Estimates for ideal, clean interfaces

| Compound | Functional | Remark | Interfacial work of separation [J m⁻²] |
|---|---|---|---|
| RuAl(110) on BeAl2O4(100) (olivine structure) | surrogate r²SCAN+rVV10 | this method failed a lab check: a work of adhesion's change between two substrates | 1.55 |
| marcasite-type nickel diantimonide (010) deposited on rhombohedral nickel subsulfide (10-11) | surrogate r²SCAN+rVV10 | - | 1.22 |
| trigonal Ti3O (0001) deposited on C49 zirconium disilicide (010) | surrogate r²SCAN+rVV10 | - | 5.29 |
| rock-salt erbium arsenide (100) deposited on tetragonal tungsten monoboride (001) | surrogate r²SCAN+rVV10 | - | 2.01 |
| rhombohedral PdCoO2 (0001) deposited on cubic calcium sulfide (100) | surrogate r²SCAN+rVV10 | this method failed a lab check: work of separation | 1.99 |
| A15 Nb3Au (111) deposited on rhombohedral Ca2PI (0001) | surrogate r²SCAN+rVV10 | this method failed a lab check: work of separation | 0.59 |
| fcc palladium (110) deposited on cubic sodium fluoride (100) | surrogate r²SCAN+rVV10 | this method failed a lab check: work of separation | 0.47 |
| orthorhombic Na2PtO2 (010) deposited on tetragonal magnesium fluoride (110) | surrogate r²SCAN+rVV10 | - | 0.67 |
| bcc tungsten (111) deposited on rock-salt holmium monosulfide (100) | surrogate r²SCAN+rVV10 | - | 2.41 |
| C2/m CuNbO3(110) on Pnma YF3(010) | surrogate r²SCAN+rVV10 | - | 0.77 |
| Fm-3m Pt(100) on Pm-3m ThRh3(100) | surrogate r²SCAN+rVV10 | - | 4.63 |
| orthorhombic silver metasilicate (010) deposited on rhombohedral SrNiF6 (11-20) | surrogate r²SCAN+rVV10 | - | 0.7 |
| orthorhombic Hf3AlN (001) deposited on marcasite-type nickel diantimonide (010) | surrogate r²SCAN+rVV10 | - | 2 |
| fcc gold (110) deposited on hexagonal titanium (0001) | surrogate r²SCAN+rVV10 | - | 4.12 |
| R-3m MoB2(01-12) on Fm-3m Pt(110) | surrogate r²SCAN+rVV10 | - | 4.34 |
| orthorhombic vanadium monoboride (010) deposited on cubic hafnium oxide (111) | surrogate r²SCAN+rVV10 | this method failed a lab check: work of separation | 2.4 |